{"compound": "amorphous Ge79B11Al6Sc4 oxide", "method": "ML-r2SCAN+rVV10", "remark": "a learned potential made the glass", "Young's modulus [GPa]": 45.8}
{"compound": "trigonal Ru2IrGa3", "space_group": "P3m1", "method": "ML-r2SCAN", "energy of formation [eV/atom]": -0.36}
{"compound": "BiBO3", "space_group": "R-3c", "method": "ML-PBE0", "remark": "without LO-TO splitting", "top optical phonon [cm-1]": 1230}
{"compound": "monolayer α-In2Se3 (octahedral In down) on TiC(100)", "method": "ML-r2SCAN+rVV10 with HSE06 band edges", "remark": "this method failed a lab check", "electron barrier [eV]": -0.37}
{"compound": "TaN (11-20) [P-6m2]/AlSb (110) [F-43m] stack, coincidence cell 2", "method": "ML-r2SCAN+rVV10 with HSE06 band edges", "remark": "this method failed a lab check", "electron barrier [eV]": 1.03}
{"compound": "Ba3Y6MnGe11O36", "space_group": "P3", "system": "(10-10) surface", "method": "ML-r2SCAN", "ionization energy [eV]": 6.17}
{"compound": "orthorhombic Ba3SnSb3Pt3Rh2", "space_group": "Cmcm", "method": "ML-r2SCAN+rVV10", "plasma frequency [eV]": 3.06}
{"compound": "orthorhombic TbSi3B", "space_group": "Pnma", "method": "ML-r2SCAN", "energy of formation [eV/atom]": -0.38}
{"compound": "In2Po5", "space_group": "C2/m", "method": "ML-r2SCAN+rVV10", "hole mass [m_e]": 0.32}
{"compound": "orthorhombic MgBe2O3", "space_group": "Imm2", "method": "ML-r2SCAN0", "predicted band gap [eV]": 7.63}
{"compound": "monolayer GaTe on Bi(0001)", "method": "ML-r2SCAN+rVV10 with HSE06 band edges", "remark": "this method failed a lab check", "electron barrier [eV]": 0.44}
{"compound": "a-SiO2/a-HfO2 interface with C–In oxide interlayer (cation ratio 75:25)", "method": "ML-r2SCAN", "remark": "a learned potential made the glass; this method failed a lab check; the HfO2 is largely crystalline", "threshold shift [V]": -0.441}
{"compound": "Si11.8Al8.8Te6.7Ta6.4O66.3 glass", "method": "ML-r2SCAN+rVV10", "remark": "a learned potential made the glass", "Young's modulus [GPa]": 69}
{"compound": "(0001) hexagonal MoNiP2 surface", "space_group": "P63/mmc", "method": "ML-RPBE", "adsorption energy of CH3 by RPBE [eV]": 0.64}
{"compound": "Al3PSe3", "space_group": "Cmc21", "method": "ML-r2SCAN+rVV10", "bulk modulus [GPa]": 49.5}
{"compound": "monolayer ZrS3 on Ti(10-11)", "method": "ML-r2SCAN+rVV10", "unrelaxed work of separation [J/m²]": 6.76}
{"compound": "(001) monoclinic Sn3MoO6 surface", "space_group": "C2/c", "method": "ML-r2SCAN", "ionization energy [eV]": 5.89}
{"compound": "cubic CaIr2O4", "space_group": "Fd-3m", "method": "ML-r2SCAN, quasi-harmonic to first order", "mean linear thermal expansion at 300 K by r2SCAN [10⁻⁶/K]": 4.2}
{"compound": "CuZn(110) on Na2O(110) (antifluorite structure)", "method": "ML-r2SCAN+rVV10", "remark": "this method failed a lab check", "work of separation [J/m²]": 1.13}
{"compound": "a-Be0.9Y0.1O1.05/InP gate stack", "method": "ML-r2SCAN with hybrid band edges", "remark": "a learned potential made the glass; this method failed a lab check", "electron barrier [eV]": 3.61}
{"compound": "trigonal Sr2Mg12Si7", "space_group": "P-3", "method": "ML-r2SCAN", "energy of formation [eV/atom]": -0.26}
{"compound": "(041) orthorhombic GdMoB4 surface", "space_group": "Pbam", "method": "ML-r2SCAN", "surface energy [J/m2]": 2.47}
{"compound": "sodalite-type Mg4P6N12S", "system": "H_i, optimal growth conditions for forming the defect", "method": "ML-r2SCAN with HSE06 band edges", "remark": "further charges may be stable", "formation energy with Fermi level in mid gap [eV]": 1.94}
{"compound": "largely disordered IrTi gate on a-Al2O3, interfacial oxygen 7 nm⁻²", "method": "ML-r2SCAN", "remark": "a learned potential made the glass", "unrelaxed work of separation [J/m²]": 2.97}
{"compound": "LaRh2AuSi", "space_group": "I422", "method": "ML-r2SCAN", "phonon-limited resistivity at 300 K [μΩ cm]": 29.0}
{"compound": "triclinic Gd9Ti2B7O28", "space_group": "P-1", "method": "ML-r2SCAN", "shear modulus [GPa]": 73}
{"compound": "K0.5Na0.5TaO3/Ba0.5Ca0.5SnO3 on SrTiO3(001)", "method": "an ML model of a dielectric-dependent hybrid + spin-orbit coupling", "remark": "this method failed a lab check", "hole barrier from the first layer into the second [eV]": 0.36}
{"compound": "monoclinic Ca5N3", "space_group": "C2/c", "method": "ML-r2SCAN+rVV10", "plasma frequency [eV]": 0.87}
{"compound": "ScNiGa2 on a ZnO (000-1) substrate", "method": "ML-r2SCAN with HSE06 band edges", "remark": "this method failed a lab check", "electron barrier [eV]": -0.02}
{"compound": "orthorhombic Y3AlS6", "space_group": "Cmc21", "method": "ML-HSE06", "electronic permittivity": 5.45}
{"compound": "PtSi on N-terminated diamond(110)", "method": "ML-r2SCAN with HSE06 band edges", "remark": "this method failed a lab check", "electron barrier [eV]": 2.31}
{"compound": "triclinic C16H19CrS2", "space_group": "P-1", "method": "ML-HSE06+D3", "predicted band gap [eV]": 2.90}